# Surrogate-model predictions (not first-principles results)

ordered PtGa₀.₇₅Al₀.₂₅ (No. 146) by ML-r2SCAN => shear elastic modulus 67 GPa